A fitted model's guesses for possibly hypothetical materials (not first-principles results).

ML-r²SCAN with HSE06 band edges gives an I dopant on a Se site in RbSeZn·Zn2Se (Cmc21, no. 36) (in the growth that favours it most) (remark: further charges may be stable) an E_form (EF at midgap) of 0.84 eV. ML-r²SCAN+rVV10 with HSE06 band edges predicts that a vacancy on the S sublattice in U(P2S6)2 (I41/a, no. 88) (in the growth that favours it most) (remark: further charges may be stable) has an E_form (EF at midgap) of 0.72 eV. ML-r²SCAN with HSE06 band edges gives a Si dopant on a B site in La3BO6 (Cmc21, no. 36) (in the growth that favours it most) (remark: further charges may be stable) an E_form (EF at midgap) of -0.62 eV. ML-r²SCAN with HSE06 band edges gives a Mg dopant on a Na site in NaSrP3O9 (P212121, no. 19) (in the growth that favours it most) (remark: further charges may be stable) an E_form (EF at midgap) of 0.62 eV. an ML model of the study of a defect (r²SCAN, against HSE06's band edges) predicts that H in an interstitial position in In2WO6 (P212121, no. 19) (remark: further charges may be stable) has an E_form (mid-gap Fermi level, growth conditions favoring the defect) of -0.49 eV. ML-r²SCAN with HSE06 band edges gives a Rh dopant on a Bi site in YBiO3 (Pnma, no. 62) (in the growth that favours it most) (remark: further charges may be stable) an E_form (EF at midgap) of 1.32 eV. ML-r²SCAN+rVV10 with HSE06 band edges predicts that a vacancy on the Zn sublattice in Zn2TeSe (P-1, no. 2) (in the growth that favours it most) (remark: further charges may be stable) has an E_form (EF at midgap) of 0.72 eV. ML-r²SCAN+rVV10 with HSE06 band edges gives a Zn dopant on a Ga site in In2GaF5 (C2/c, no. 15) (in the growth that favours it most) (remark: further charges may be stable) an E_form (EF at midgap) of 0.35 eV. an ML model of the study of a defect (r²SCAN, against HSE06's band edges) gives a Ho dopant on an In site in InAlP2 (P-4m2, no. 115) (remark: further charges may be stable) an E_form (mid-gap Fermi level, growth conditions favoring the defect) of 1.87 eV. ML-r²SCAN+rVV10 with HSE06 band edges gives Ag on the Ga site in AgGaSnO4 (I-4, no. 82) (in the growth that favours it most) (remark: further charges may be stable) an E_form (EF at midgap) of 2.45 eV. an ML model of the study of a defect (r²SCAN+rVV10, against HSE06's band edges) gives H in an interstitial position in CdIn4As4S (R3m, no. 160) (remark: further charges may be stable) an E_form (mid-gap Fermi level, growth conditions favoring the defect) of 1.25 eV. ML-r²SCAN with HSE06 band edges gives a vacancy on the Al sublattice in AlRhO3 (P-31m, no. 162) (in the growth that favours it most) (remark: further charges may be stable) an E_form (EF at midgap) of 1.84 eV. ML-r²SCAN with HSE06 band edges gives a Ca self-interstitial in Ca6TiO8 (Fm-3m, no. 225) (in the growth that favours it most) (remark: further charges may be stable) an E_form (EF at midgap) of -2.40 eV. ML-r²SCAN+rVV10 with HSE06 band edges predicts that Te on the Cd site in Mg3Zn2CdTe6 (I41md, no. 109) (in the growth that favours it most) (remark: further charges may be stable) has an E_form (EF at midgap) of 1.45 eV. an ML model of the study of a defect (r²SCAN, against HSE06's band edges) predicts that interstitial Cu in BeCN2 (P21/c) (remark: further charges may be stable) has an E_form (mid-gap Fermi level, growth conditions favoring the defect) of 2.72 eV. an ML model of the study of a defect (r²SCAN, against HSE06's band edges) gives H in an interstitial position in Sm3Cu3Sb4 (I-43d, no. 220) (remark: further charges may be stable) an E_form (mid-gap Fermi level, growth conditions favoring the defect) of 1.47 eV.